Surrogate-model predictions.

InGaP (In content 37.5%)/HgZnS (Hg content 37.5%) heterojunction, strained to In0.1875Al0.8125P (001)
functional: ML-HSE06+SOC
remark: this method failed a lab check
VBO (In0.375Ga0.625P relative to Hg0.375Zn0.625S): 0.61 eV

Cu(111) on VN(001) (rock salt structure)
functional: ML-r2SCAN+rVV10
remark: this method failed a lab check
ideal work of separation (W_sep): 1.82 J m-2

glassy silicon yttrium oxide (Y/(Si+Y) = 0.46)
functional: ML-r2SCAN with HSE06's shift
remark: a learned potential made the glass; this method failed a lab check
estimated Tauc optical gap: 6.36 eV

trigonal TlPd2Se3 in P-3m1, one palladium and one thallium atom with their lattice sites swapped, charge: 0
functional: ML-DFT-r2SCAN
close anti-site pair energy: 2.29 eV

MoP2(111)/Bi2O2Se(103)
functional: ML-r2SCAN+rVV10 with HSE06 band edges
remark: this method failed a lab check
electron Schottky barrier: -0.43 eV

orthorhombic Cs5Zr2Mn5Sn3Pd19(110) in Amm2
functional: ML-DFT-r2SCAN
r2SCAN-calculated adsorption energy E_ads for NH3: -0.76 eV

NaH2SbO4·H2O in P21/m
functional: ML-r2SCAN and r2SCAN+rVV10
ion-clamped dielectric constant: 2.69

orthorhombic CrHfON in Pmm2
functional: ML-DFT-HSE06
estimated bandgap: 0.00 eV

rhombohedral CaMgSn2S4(0001) in R-3m
functional: ML-r2SCAN+rVV10
ionization potential: 4.64 eV

tetragonal Cr2Ru in P4_2/mnm
functional: ML-DFT-r2SCAN
estimated bandgap: 0.00 eV

tetragonal CaRh2B2C in I4/mmm
functional: ML-DFT-r2SCAN
room-temperature resistivity: 15.2 μΩ cm

orthorhombic LiZnIn(021) in Cmcm
functional: ML-DFT-r2SCAN
vacuum work function: 3.46 eV

tetragonal ordered In0.4Al0.6As in I-4m2
functional: ML-HSE06 with spin-orbit coupling where it matters, averaged at 300 K, over all directions
average hole effective mass (HSE06): 0.47 m0

Sr(10-10) grown on CuCl(110)
functional: ML-r2SCAN+rVV10
remark: this method failed a lab check
separation work: 1.82 J m-2

NaFeIO6 in P312
functional: ML-DFT-r2SCAN
estimated bandgap: 0.35 eV

Ta3Ho2C in P4132, neutral C vacancy, C-rich
functional: ML-DFT-r2SCAN
formation energy E_f: 2.19 eV

glassy Ge–Sb–Se (16 at.% Ge, 53 at.% Sb and 31 at.% Se)
functional: ML-r2SCAN+rVV10
remark: a learned potential made the glass
formation energy: 0.00 eV per atom

tetragonal K2Se2O7(110) in I4/mcm
functional: ML-DFT-r2SCAN
E_surf: 0.19 J m-2

ScNiSi on 4H-SiC(0001)
functional: ML-DFT-r2SCAN
interfacial energy σ: 1.74 J m-2

orthorhombic Ba5Cu6Ag4Ge5Se20(011) in Pnma
functional: ML-DFT-r2SCAN
ionization potential: 4.55 eV

hexagonal Ce3MnGaS7 in P6_3, substitutional Y impurity at the Ce site (Y_Ce)
functional: ML-DFT-HSE06
remark: further charges may be stable
ε(0/+1) − Ev: 1.47 eV

Li4Si5O12 in P-1
functional: ML-DFT-r2SCAN
hole effective mass mh*: 12.6 m0

monoclinic Ga2SiTe5 in P2_1
functional: ML-r2SCAN+rVV10
average electron effective mass: 0.51 m0

NiAl(110) grown on Ba2ZnAs2(110)
functional: ML-r2SCAN+rVV10
remark: this method failed a lab check
separation work: 0.95 J m-2

tetragonal Li2ThPd5 in I4/mmm
functional: ML-DFT-r2SCAN
ΔEf: -0.68 eV per atom

trigonal Hf2ZrNi9(0001) in P-3m1
functional: ML-DFT-r2SCAN
vacuum work function: 4.71 eV

Ca2SnO4(111)/hexagonal MoTe2(0001) stack
functional: ML-r2SCAN+rVV10 with HSE06 band edges
VBO (Ca2SnO4 relative to MoTe2): -1.43 eV

monoclinic La6CoAu2(001) in P2_1/c
functional: ML-DFT-r2SCAN
E_surf: 0.77 J m-2

tetragonal PrPd2P2 in I4/mmm
functional: ML-DFT-r2SCAN
remark: 4f levels left out
estimated bandgap: 0.00 eV

V6CrSi in Amm2, (111) surface
functional: an ML model of the study of adsorption in HSE06+D4 (starting from r2SCAN's structures)
E_ads(H) from HSE06+D4: -1.33 eV

monolayer PtTe2 on ZrSiTe
functional: ML-r2SCAN+rVV10
energy per unit area to separate the interface into unrelaxed slabs: 0.29 J m-2

cubic SrTiO3 in Pm-3m, O vacancy (V_O) diffusion, ion charge: -2, path: the easiest
functional: ML-r2SCAN on a learned potential's paths
migration energy: 0.55 eV